crystal	space group	case	theory	remark	result
film of Tl(0001) on FeB-type TiB(210)	-	-	ML-r2SCAN+rVV10	-	equilibrium interface separation d_eq 2.26 Å
KICl₂	R-3m	-	ML-HSE06 hybrid DFT	-	estimated smallest same-k valence-to-conduction gap with SOC 3.06 eV
W₃Te₂Se₄	P-6m2	nitrogen replacing tellurium (N_Te), in the growth that favours it most	ML-r2SCAN+rVV10 with HSE06 band edges	further charges may be stable	formation energy at the VBM for charge state -1 1.61 eV
CH5N3	P212121	-	ML-r2SCAN meta-GGA	-	energy of zero-point lattice vibrations 209 meV/atom
Mg₅Ni₃Sn	P2₁	-	ML-r2SCAN meta-GGA	-	Im ε_inter at ħω = 2 eV 19.5
Cd4Al6Te12S	I-43m	-	ML-r2SCAN meta-GGA	-	largest squared thickness coupling factor 0.13 %
La₃Ca₅	Cmmm	-	ML-r2SCAN meta-GGA	-	Im ε_inter at ħω = 0.5 eV 68
MgZn3Ni3	P21/m	-	ML-r2SCAN meta-GGA	-	solar absorptance at zero transmittance 36.5 %